Estimates for ideal, clean interfaces

We ran ML-predicted r2SCAN+rVV10 on tetragonal MnO₂(100) grown on orthorhombic BaSiO₃(001) and found that its work of interfacial separation is 0.94 J m⁻². We ran ML-predicted r2SCAN+rVV10 on I-42d CuGaS2(110) on Cc Cu2SnS3(010) and found that its work of interfacial separation is 1.37 J m⁻². When cubic CoSi₂(110) grown on trigonal Ti₃O(101̄0) is calculated with ML-predicted r2SCAN+rVV10, the work of interfacial separation is 3.59 J m⁻². We ran ML-predicted r2SCAN+rVV10 on tetragonal CuInSe₂(110) grown on rhombohedral NaHoS₂(101̄4) and found that its work of interfacial separation is 0.54 J m⁻². We ran ML-predicted r2SCAN+rVV10 on P4/mbm Hf3Si2(100) on Fm-3m Pd(100) and found that its work of interfacial separation is 5.04 J m⁻². When orthorhombic Bi₂GeO₅(100) grown on orthorhombic AlInN₂(010) [wurtzite (10-10)] is calculated with ML-predicted r2SCAN+rVV10, the work of interfacial separation is 1.51 J m⁻². When Li(110) deposited on Al-terminated Ta₂AlC(0001) is calculated with ML-predicted r2SCAN+rVV10 (remark: this method has passed no lab check, and failed one on pairs that react), the work of separation (WoS) is 1.94 J m⁻². When orthorhombic LaYO₃(001) grown on cubic MgRh₂O₄(110) is calculated with ML-predicted r2SCAN+rVV10, the work of interfacial separation is 2.86 J m⁻². We ran ML-predicted r2SCAN+rVV10 on trigonal Ag₂F(011̄1) grown on cubic TaN(100) and found that its work of interfacial separation is 2.3 J m⁻². We ran ML-predicted r2SCAN+rVV10 on hexagonal YB₂(112̄0) grown on bcc W(100) and found that its work of interfacial separation is 4.46 J m⁻². When Pd(111) deposited on Al-terminated Ta₂AlC(0001) is calculated with ML-predicted r2SCAN+rVV10 (remark: this method has passed no lab check, and failed one on pairs that react), the work of separation (WoS) is 4.9 J m⁻². When tetragonal Zr₂Ni(211) grown on fcc Rh(110) is calculated with ML-predicted r2SCAN+rVV10, the work of interfacial separation is 5.72 J m⁻². When Cmcm NbB(111) on Fm-3m Cu(100) is calculated with ML-predicted r2SCAN+rVV10, the work of interfacial separation is 3.61 J m⁻². When P-6m2 ZrTe(10-10) on Pm-3n Nb3Te(100) is calculated with ML-predicted r2SCAN+rVV10, the work of interfacial separation is 1.88 J m⁻². When tetragonal AlGaAs₂(001) [zincblende (100)] grown on cubic AlP(100) is calculated with ML-predicted r2SCAN+rVV10, the work of interfacial separation is 1.73 J m⁻². When Ru(0001) deposited on rutile-type SiO₂(110) is calculated with ML-predicted r2SCAN+rVV10 (remark: this method failed a lab check: a work of adhesion's change between two substrates), the work of separation (WoS) is 1.18 J m⁻². We ran ML-predicted r2SCAN+rVV10 on L12 Ni₃Si(110) grown on cubic Ta₃Al₂C(110) and found that its work of interfacial separation is 5.34 J m⁻². When Fm-3m Na2O(110) on F-43m GaP(110) is calculated with ML-predicted r2SCAN+rVV10, the work of interfacial separation is 1.57 J m⁻². We ran ML-predicted r2SCAN+rVV10 on cubic TiC(100) grown on bcc Cr(110) and found that its work of interfacial separation is 3.53 J m⁻². We ran ML-predicted r2SCAN+rVV10 on MAX-phase Ti₂GaN(101̄0) grown on cubic MgPd(100) and found that its work of interfacial separation is 2.11 J m⁻². When Pnma LaYO3(110) on I41/amd BaCu2O2(100) is calculated with ML-predicted r2SCAN+rVV10, the work of interfacial separation is 1.32 J m⁻². We ran ML-predicted r2SCAN+rVV10 on orthorhombic ScAlN₂(010) [wurtzite (10-10)] grown on chalcopyrite CuAlTe₂(110) and found that its work of interfacial separation is 1.25 J m⁻². We ran ML-predicted r2SCAN+rVV10 on Ag(001) on YB6(111) (calcium hexaboride structure) (remark: this method has passed no lab check, and failed one on pairs that react) and found that its work of separation (WoS) is 1.45 J m⁻². We ran ML-predicted r2SCAN+rVV10 on β′-TaRu(110) grown on TaN(101̄0) (P6̄2m) and found that its work of interfacial separation is 4.71 J m⁻². We ran ML-predicted r2SCAN+rVV10 on P6/mmm BaAg5(10-10) on P63/mmc Sr(0001) and found that its work of interfacial separation is 1.52 J m⁻². When hexagonal La₁₀Si₈O₃(101̄0) grown on tetragonal CdSnAs₂(110) is calculated with ML-predicted r2SCAN+rVV10 (remark: this method failed a lab check: work of separation), the work of interfacial separation is 1.39 J m⁻². We ran ML-predicted r2SCAN+rVV10 on Pnma YScO3(001) on Fd-3m ZnCr2O4(110) and found that its work of interfacial separation is 2.94 J m⁻². We ran ML-predicted r2SCAN+rVV10 on monoclinic TaSe₃(101̄) grown on rhombohedral KErS₂(0001) (remark: this method failed a lab check: work of separation) and found that its work of interfacial separation is 0.34 J m⁻². We ran ML-predicted r2SCAN+rVV10 on bcc Ta(100) grown on TaN(112̄0) (P6̄2m) and found that its work of interfacial separation is 4.12 J m⁻². When orthorhombic MoP₂(111) grown on hexagonal Pt₂Ge(101̄1) is calculated with ML-predicted r2SCAN+rVV10, the work of interfacial separation is 2.8 J m⁻². We ran ML-predicted r2SCAN+rVV10 on tetragonal NbP(001) grown on orthorhombic Rb₂P₃(111) (remark: this method failed a lab check: work of separation) and found that its work of interfacial separation is 1.98 J m⁻². When hexagonal ScB₂(112̄0) grown on cubic ThN(110) is calculated with ML-predicted r2SCAN+rVV10, the work of interfacial separation is 2.28 J m⁻².